Machine-learning estimates, not calculations

the P4/nmm BaZrN2(001)/Pnma BiCuS2(001) interface was studied in ML-r2SCAN+rVV10, where its work of separation equals 0.77 J/m².
Within ML-r2SCAN+rVV10, the Fm-3m CoSi2(110)/P6/mmm NbB2(10-11) interface is found to have a work of separation of 3.16 J/m².
Within ML-r2SCAN+rVV10, the P21/m ZrSe3(001)/P21/c LaTaO4(100) interface is found to have a work of separation of 0.49 J/m².
F-43m ZnSe(100) on Cmcm InVO4(011) was studied in ML-r2SCAN+rVV10, where its work of separation equals 1.08 J/m².
Within ML-r2SCAN+rVV10, the Fm-3m PbS(100)/F-43m GaAs(100) interface is found to have a work of separation of 0.77 J/m².
Within ML-r2SCAN+rVV10, the Pnma Cr3C(001)/Fm-3m Au(111) interface is found to have a work of separation of 3.81 J/m².
Within ML-r2SCAN+rVV10, I4/mmm TiAl3(112) on R-3m Sr3P2O8(01-12) (remark: this method failed a lab check: work of separation) is found to have a work of separation of 0.82 J/m².
Within ML-r2SCAN+rVV10, a Li(110)/TiO2(001) (anatase structure) stack (remark: this method failed a lab check: a work of adhesion's change between two substrates) is found to have a work of separation of 2.16 J/m².
Within ML-r2SCAN+rVV10, Fm-3m Al(110) on I4/m Nb5Se4(110) is found to have a work of separation of 1.19 J/m².
the Pnma IrSi(010)/F-43m BP(111)B interface was studied in ML-r2SCAN+rVV10 (remark: this method failed a lab check: work of separation), where its work of separation equals 2.82 J/m².
Within ML-r2SCAN+rVV10, the Pnnm CaBr2(010)/Pa-3 RuTe2(110) interface is found to have a work of separation of 0.67 J/m².
Within ML-r2SCAN+rVV10, the Fd-3m LiZn(100)/Pm-3m BaNbO3(100) interface is found to have a work of separation of 1.75 J/m².
the Cmcm CrB(021)/Cmcm ZrSi(010) interface was studied in ML-r2SCAN+rVV10, where its work of separation equals 4.9 J/m².
the P63/mcm Mn5Ge3(10-10)/Pm-3n Nb3Au(110) interface was studied in ML-r2SCAN+rVV10, where its work of separation equals 3.81 J/m².
Within ML-r2SCAN+rVV10, the I41/amd Sn(101)/Pm-3m TiRu(110) interface is found to have a work of separation of 2.83 J/m².
Fm-3m RbF(100) on Cmce Bi2TeO6(010) was studied in ML-r2SCAN+rVV10, where its work of separation equals 0.79 J/m².
Within ML-r2SCAN+rVV10, the P6/mmm YCo5(10-10)/Pnma Pt2Ge3(100) interface is found to have a work of separation of 3.72 J/m².
Within ML-r2SCAN+rVV10, the Fm-3m Ag(110)/Fm-3m NdSe(100) interface is found to have a work of separation of 1.36 J/m².
Within ML-r2SCAN+rVV10, I41/amd Sn(100) on I-42d CuInTe2(103) (remark: this method failed a lab check: work of separation) is found to have a work of separation of 0.71 J/m².
the R32 Ni3S2(01-12)/I4/m Ti5Se4(110) interface was studied in ML-r2SCAN+rVV10, where its work of separation equals 1.35 J/m².
the Fm-3m TiN(100)/I4/mmm TaNi2(001) interface was studied in ML-r2SCAN+rVV10, where its work of separation equals 3.95 J/m².
Within ML-r2SCAN+rVV10, I4/mcm Nb5Si3(100) on Pa-3 MgTe2(100) (remark: this method failed a lab check: work of separation) is found to have a work of separation of 2.03 J/m².
Within ML-r2SCAN+rVV10, Cmc21 Ag2GeS3(100) on I41/amd GdVO4(100) is found to have a work of separation of 0.34 J/m².
Within ML-r2SCAN+rVV10, the Pm-3m Fe4N(100)/I41/amd TiO2(112) interface (remark: this method failed a lab check: work of separation) is found to have a work of separation of 1.99 J/m².